Rough figures, taken from calculations and perturbed at random

{"formula": "α-quartz SiO2", "case": "first-neighbour pair formed by the Li_i defect and a single Sn atom replacing Si", "xc": "approximate HSE06", "remark": "the host may rearrange around Sn_Si–Li_i(-1); the host may rearrange around Li_i(-1)", "pair binding energy at total charge -1 [eV]": 4.11}
{"formula": "silicon", "case": "nearest-neighbor pair of an extra, interstitial C atom and S in place of one Si atom", "xc": "approximate HSE06", "remark": "S_Si–C_i(0) can rearrange into a lower defect; S_Si–C_i(0) has rearranged away from the named sites; S_Si–C_i can rearrange into a lower defect", "binding energy (attraction positive) for S_Si(0) + C_i(0) → S_Si–C_i(0) [eV]": 3.26}
{"formula": "m-HfO2", "case": "Mg_Hf substitutional defect adjacent to an empty O lattice site", "xc": "approximate HSE06", "reaction energy gain for Mg_Hf(-2) + v_O(+1) → Mg_Hf–v_O(-1) [eV]": 0.94}
{"formula": "4H-SiC", "case": "Al on the Si sublattice in the first coordination shell of the Mg_Si substitutional defect", "xc": "approximate HSE06", "energy released by the reaction Al_Si(-1) + Mg_Si(0) → Al_Si–Mg_Si(-1) [eV]": 0.16}
{"formula": "wurtzite GaN", "case": "Mn_Ga substitutional defect and substitutional C on the N site side by side", "xc": "approximate HSE06", "binding energy of the neutral pair [eV]": 1.51}
{"formula": "Hf0.5Zr0.5O2 in hafnia's polar orthorhombic form, with Hf and Zr in alternate (001) planes", "case": "Ga atom occupying a Hf site next to interstitial H", "xc": "approximate HSE06", "complex binding energy for total charge -2 [eV]": -0.05}